Properties predicted by machine learning (not calculations)

With ML-r2SCAN+rVV10, we obtain for Rb2CePuS4 (P2/m, No. 10) an estimated energy gap of 0.35 eV.
Calculations on Sc9Mn3Si4C4 (Pm-3m, No. 221) with ML-r²SCAN yield an estimated energy gap of 0.00 eV.